ML-r²SCAN predicts that LuW/a-HfO₂ (remark: a learned potential made the glass) has a unrelaxed work of separation of 3.65 J/m². ML-r2SCAN+rVV10 predicts that Lu3SbTi2 (P-3m1) has a shear modulus of 43.1 GPa.